Machine-learning estimates, not calculations

{"formula": "monoclinic HfO2", "sg": "P21/c", "case": "Y substituting for Hf as a nearest neighbour of O at an interstitial site", "xc": "ML-HSE06", "binding energy (positive if they attract) (Y_Hf(0) + O_i(+2) → Y_Hf–O_i(+2)) [eV]": 0.72}
{"formula": "silicon", "case": "nearest-neighbor pair of an extra, interstitial silicon atom and carbon on the silicon site", "xc": "ML-HSE06", "pair binding energy at total charge -1 [eV]": 1.48}
{"formula": "HfZrO4", "sg": "Pc", "case": "Li_Hf substitutional defect as a nearest neighbour of substitutional Sb on the Zr site, an ordered alloy", "xc": "estimated HSE06", "reaction energy gain for Li_Hf(-3) + Sb_Zr(+1) → Li_Hf–Sb_Zr(-2) [eV]": 0.78}
{"formula": "diamond (C)", "case": "O on C's site next to interstitial Cu", "xc": "ML-estimated HSE06", "binding energy (positive if they attract) (between neutral defects) [eV]": 3.38}
{"formula": "SiGe, ordered as zinc blende (the real alloy is random)", "case": "first-neighbour pair formed by B at a site normally held by Si and N substituting for Ge", "xc": "estimated HSE06", "neutral binding energy [eV]": 0.76}
{"formula": "orthorhombic Si2N2O", "case": "nearest-neighbour pair of the Si interstitial and the Se_N substitutional defect", "xc": "ML-predicted HSE06", "energy gain upon Se_N(+1) + Si_i(+2) → Se_N–Si_i(+3) [eV]": -1.74}
{"formula": "bixbyite In2O3", "sg": "Ia-3", "case": "complex of boron at an indium site and a nitrogen atom occupying an oxygen site", "xc": "surrogate HSE06", "pair binding energy at total charge +4 [eV]": 1.89}
{"formula": "rock-salt MgO", "case": "nearest-neighbor pair of sodium substituting for magnesium and calcium in place of one magnesium atom", "xc": "ML-estimated HSE06", "complex binding energy with E_F at the conduction band's bottom [eV]": -0.03}
{"formula": "InGaZnO4", "sg": "P2/m", "case": "Sb on Ga's site next to Ti on Ga's site, an ordered alloy", "xc": "ML-estimated HSE06", "fixed-charge binding energy (q = +3) [eV]": -0.56}
{"formula": "wurtzite GaN", "sg": "P63mc", "case": "O in place of one N atom paired with a Li interstitial", "xc": "ML-HSE06", "fixed-charge binding energy for O_N(+1) + Li_i(+1) → O_N–Li_i(+2) [eV]": -0.55}
{"formula": "zinc-blende InP", "case": "Mo on In's site next to interstitial Co", "xc": "ML-predicted HSE06", "binding energy of the complex formed via Mo_In(+1) + Co_i(+1) → Mo_In–Co_i(+2) [eV]": -0.04}
{"formula": "zinc-blende GaSb", "case": "Te occupying one Sb site as a nearest neighbour of F occupying one Sb site", "xc": "surrogate HSE06", "pair binding energy for a Fermi level at the conduction band's bottom [eV]": 0.82}
{"formula": "quartz-type GeO2", "case": "W substituting for Ge and Y on the Ge sublattice side by side", "xc": "ML-predicted HSE06", "binding energy (positive if they attract) (between neutral defects) [eV]": 2.93}
{"formula": "fluorite CeO2", "case": "nearest-neighbour configuration of one Ce atom in an interstitial position and Ti occupying one Ce site", "xc": "ML-predicted HSE06", "neutral complex dissociation energy [eV]": 1.7}
{"formula": "wurtzite ZnO", "case": "Ag on Zn's site next to C on O's site", "xc": "surrogate HSE06", "binding energy (positive if they attract) (Ag_Zn(+1) + C_O(+4) → Ag_Zn–C_O(+5)) [eV]": 2.93}
{"formula": "wurtzite AlN", "sg": "P63mc", "case": "complex of substitutional Mg on the Al site and a single Na atom replacing Al at nearest-neighbour separation", "xc": "surrogate HSE06", "neutral binding energy [eV]": 0.63}
{"formula": "bulk 2H-WS2", "case": "V_W-Co_i pair", "xc": "estimated HSE06", "energy lowering upon pairing, v_W(-3) + Co_i(0) → v_W–Co_i(-3) [eV]": 2.1}
{"formula": "beta-Si3N4", "case": "complex of La in place of one Si atom and a Na atom occupying a Si site", "xc": "estimated HSE06", "pair binding energy at total charge +2 [eV]": 1.57}
{"formula": "monoclinic ZrO2", "case": "W on the Zr sublattice adjacent to N at a site normally held by O", "xc": "estimated HSE06", "binding energy of the complex formed via N_O(+5) + W_Zr(+2) → N_O–W_Zr(+7) [eV]": -1.51}
{"formula": "4H-SiC", "case": "complex of a single Ru atom replacing Si and one O atom in place of a host C atom at nearest-neighbour separation", "xc": "ML-predicted HSE06", "binding energy (Fermi level at mid-gap) [eV]": 1.44}
{"formula": "low quartz (SiO2)", "case": "Na_i defect and interstitial H side by side", "xc": "ML-HSE06", "pair binding energy for a Fermi level at the valence band's top [eV]": -1.13}
{"formula": "ZnTe", "sg": "F-43m", "case": "As substituting for Zn next to a Zn vacancy", "xc": "ML-predicted HSE06", "binding energy (positive if they attract) (As_Zn(0) + v_Zn(-2) → As_Zn–v_Zn(-2)) [eV]": 0.15}
{"formula": "tetragonal SrTiO3", "case": "Fe_Ti substitutional defect directly beside La occupying one Sr site", "xc": "ML-HSE06", "stabilization energy of the pair in Fe_Ti(+1) + La_Sr(+1) → Fe_Ti–La_Sr(+2) [eV]": -0.08}
{"formula": "beta-Ga2O3", "case": "Mn interstitial paired with the Nb-on-Ga substitution at nearest-neighbour distance", "xc": "ML-estimated HSE06", "complex binding energy, Nb_Ga(+1) + Mn_i(+1) → Nb_Ga–Mn_i(+2) [eV]": -0.2}